Machine-learning estimates, not calculations

estimated r2SCAN+rVV10 gives barium(110)/nickel disilicide (110) (remark: this method has passed no lab check, and failed one on pairs that react) an ideal work of separation (W_sep) of 1.93 J/m2.
estimated r2SCAN+rVV10 predicts that lanthanum oxychloride (001) [P4/nmm] with a ZrPtGe(101) [Pnma] overlayer (remark: this method failed a lab check: work of separation) has a separation work of 0.62 J/m2.
estimated r2SCAN+rVV10 gives molybdenum dioxide (100) [P42/mnm] with a cobalt(111) [Fm-3m] overlayer a separation work of 1.92 J/m2.
estimated r2SCAN+rVV10 gives dihafnium silicide (211) [I4/mcm] with a ZrRu(110) [Pm-3m] overlayer a separation work of 3.99 J/m2.